Estimated by a model fitted to DFT

* LaAlO3 [R-3c], Ba(i) carrying total charge +2, rhombohedral: ML-estimated r2SCAN activation energy for migration 1.75 eV
* BAs, interstitially diffusing Ru carrying total charge +1, zinc-blende: ML-predicted r2SCAN hopping barrier for long-range diffusion 1.92 eV
* SrTiO3 [I4/mcm], +5 state of As on interstitial sites, tetragonal: surrogate r2SCAN migration barrier 1.73 eV
* SiO2 [P3221], +3 state of diffusing Y interstitials, α-quartz: estimated r2SCAN migration energy 0.6 eV
* ZnO [P63mc], interstitial titanium diffusion, wurtzite, charge +4: ML-estimated r2SCAN migration barrier 1.55 eV
* SiC [F-43m], Sn_Si–V_Si pair in the +2 charge state, 3C: estimated HSE06 migration energy 7.29 eV
* zinc-blende ZnSe, diffusing P interstitials carrying total charge +3: ML-r2SCAN migration energy 1.22 eV
* ZrO2 [P42/nmc], Pt on interstitial sites, q = +2, tetragonal: surrogate r2SCAN migration barrier 2.43 eV
* GaN [P63mc], Co on interstitial sites in charge state +3, wurtzite: estimated r2SCAN migration barrier 1.95 eV
* cubic BN, mobile interstitial Ru [0]: ML-estimated HSE06 migration barrier 1.89 eV
* zinc-blende GaAs, Cr_int in charge state +3: ML-r2SCAN migration enthalpy 1.32 eV
* SiGe, Al on interstitial sites in charge state 0, ordered zinc-blende: ML-r2SCAN migration barrier 1.4 eV
* orthorhombic YF3, mobile interstitial Au carrying total charge +1: surrogate r2SCAN migration barrier 1.17 eV
* C, Fe on interstitial sites in the +3 charge state, diamond-cubic: ML-predicted r2SCAN migration barrier 1.9 eV
* zinc-blende ZnS, mobile interstitial Br with charge -1: ML-predicted r2SCAN migration barrier 0.75 eV
* GaP [F-43m], N migration by the vacancy mechanism, zinc-blende, on P's site, paired with a vacancy of P, charge +1: ML-HSE06 migration barrier 2.84 eV
* Al2O3, Ta on interstitial sites with charge +5, θ-phase: estimated r2SCAN diffusion barrier 2.27 eV
* bulk 2H-MoS2, Br on interstitial sites [+3]: ML-estimated r2SCAN long-range migration barrier 1.08 eV
* GeO2 [P3121], interstitial carbon diffusion, α-quartz, charge +2: estimated HSE06 migration barrier 1.26 eV
* In2O3, +2 state of Sn atom at an interstitial site, bixbyite: ML-predicted HSE06 diffusion barrier 1.36 eV
* Si [Fd-3m], F_Si–V_Si complex in the -1 charge state, diamond-cubic: ML-r2SCAN migration barrier 1.89 eV
* ZnTe [F-43m], W migration by the interstitial mechanism, zinc-blende, charge +2: ML-predicted HSE06 kinetic barrier to long-range diffusion 1.21 eV
* TaN [P-6m2], Ba migration by the vacancy mechanism, WC-type, on Ta's site, paired with a vacancy of Ta: ML-estimated r2SCAN migration barrier 4.14 eV
* Sc2O3 [Ia-3], S hopping via vacancies, bixbyite, on O's site, paired with a vacancy of O, charge 0: surrogate HSE06 migration enthalpy 3.73 eV
* CdTe [F-43m], chromium migration by the interstitial mechanism, zinc-blende, charge +1: ML-estimated HSE06 hopping barrier for long-range diffusion 0.49 eV
* monoclinic HfO2, +3 state of Co_int: ML-r2SCAN activation energy for migration 3.64 eV
* InGaZnO4, Lu_i carrying total charge +3, ordered crystalline: ML-HSE06 migration enthalpy 1.53 eV
* SnO [P4/nmm], mobile interstitial Ge in charge state 0, tetragonal: estimated r2SCAN diffusion barrier 0.84 eV